Estimates, from a fitted model

# ML-estimated fundamental gap [eV]; ML-estimated hardness [GPa]
Ga0.9In0.1As0.76Sb0.24 0.85 5.3
KY(MoO3)2 0.88 9.4
HoFe0.15Cr0.85O3 (space group Pnma, orthorhombic) 2.53 12.8
K2FeSi3Se8 2.06 1.81
CuGa0.86Cr0.14O2 2.76 6.7
Ca0.9Sr0.1Pd3O4 (space group Pm-3n, cubic) 0.24 7.9
Ag2Al2SiSe6 2.72 2.72
In2Co2SiNiSe8 1.28 3.09